## amorphous As31Ge16In26Se27
ML-r2SCAN+rVV10 results
remark: a learned potential made the glass
ρ: 5.52 g/cm^3

## Y5Si3N9 [Cmce], (001) surface
ML-DFT (PBEsol) results
E_vac − E_VBM: 4.66 eV

## Hf2Al7SnAu8 (100) [C2/m]
ML-DFT (r2SCAN) results
energy of hydrogen adsorption with the regularized-restored SCAN (r²SCAN) functional: -0.19 eV

## YZr2Ti (152) [Cmcm]
ML-DFT (r2SCAN) results
work function: 3.40 eV